Estimates for ideal, clean interfaces

At the ML-r²SCAN+rVV10 level, barium stannate (110) [Pm-3m] covered by barium calcium tungstate (110) [I4/m] shows a work of separation of 1.1 J m⁻².
At the ML-r²SCAN+rVV10 level, Ima2 Sr2In2O5(100) on Ima2 Ba2In2O5(100) shows a work of separation of 4.5 J m⁻².